{"formula": "orthorhombic MnCoNi2", "sg": "Cmcm", "case": "(010) facet", "xc": "ML-RPBE", "DFT (RPBE) adsorption energy for N* [eV]": -0.4}
{"formula": "ReGa/a-ZrO2, with 2 interfacial O atoms per nm²", "xc": "ML-DFT (r2SCAN)", "remark": "a learned potential made the glass; this method failed a lab check", "effective work function (EWF) [eV]": 4.3}
{"formula": "hexagonal calcium sulfate (CaSO4)", "sg": "P-6", "case": "oxygen self-interstitial, in the growth that favours it most", "xc": "ML-r2SCAN with HSE06 band edges", "remark": "further charges may be stable", "formation energy with the Fermi level at midgap [eV]": 2.8}
{"formula": "triclinic Mo3B2N2", "sg": "P-1", "xc": "ML-DFT (r2SCAN)", "enthalpy of formation [eV per atom]": -0.5}
{"formula": "In0.75Ga0.25As0.5Sb0.5/InSb on InAs(001)", "xc": "ML-HSE06 with spin–orbit coupling", "remark": "this method failed a lab check", "CBM of the second layer relative to the first layer [eV]": 0.4}
{"formula": "interface of In0.0625Al0.9375As0.625Sb0.375 with Al0.0625Ga0.9375As0.4375P0.5625, (001) orientation, at the in-plane lattice constant of InP", "xc": "ML-HSE06 with spin–orbit coupling", "remark": "this method failed a lab check", "VBM of the first layer relative to the second layer [eV]": -0.1}
{"formula": "zirconium deposited on gallium antimonide (110)", "xc": "ML-DFT (r2SCAN)", "interface energy per unit area [J m-2]": -0.8}
{"formula": "melt-quenched amorphous B0.56P0.26Al0.13Sr0.05Ox", "xc": "ML-r2SCAN+rVV10", "remark": "a learned potential made the glass", "density (d) [g/cm3]": 2.3}
{"formula": "Sr2In6Ge9Ir5", "sg": "Pc", "xc": "ML-DFT (r2SCAN)", "predicted energy band gap [eV]": 0.0}
{"formula": "rhombohedral AgRhO2", "sg": "R-3m", "case": "antisite silver on the rhodium sublattice", "xc": "ML-r2SCAN with HSE06 band edges", "remark": "further charges may be stable", "donor level (1+/0) above E_v [eV]": 0.6}
{"formula": "melt-quenched amorphous Hf-Mg-In-O-N (cation ratio Hf:Mg:In = 52:34:14, N/(N+O) = 0.81)", "xc": "ML-DFT (r2SCAN)", "remark": "a learned potential made the glass", "static k value": 21}
{"formula": "hexagonal ruthenium(0001) contact on hexagonal Al5C3N(0001)", "xc": "ML-r2SCAN+rVV10 with HSE06 band edges", "remark": "this method failed a lab check", "n-type SBH [eV]": 0.7}